Surrogate-model predictions

When the nearest-neighbour pair of an extra Fe atom between lattice sites and La substituting for Hf in polar orthorhombic HfO2 (Pca21) is calculated with estimated HSE06, the binding energy (positive if they attract) (La_Hf(-1) + Fe_i(-2) → La_Hf–Fe_i(-3)) is 0.23 eV. When a nearest-neighbor pair of a vacant Ga site and a vacancy on the Ga site in wurtzite GaN is calculated with ML-HSE06, the binding energy of the pair in charge state -1 is 1.04 eV. We ran surrogate HSE06 on the 1NN complex of the Fe_i defect with C at an interstitial site in monoclinic ZrO2 (P21/c) and found that its energy gain upon C_i(0) + Fe_i(+1) → C_i–Fe_i(+1) is 0.74 eV. We ran ML-predicted HSE06 on the N_As-F_i complex in zinc-blende GaAs and found that its binding energy, neutral complex from neutral partners is 0.49 eV.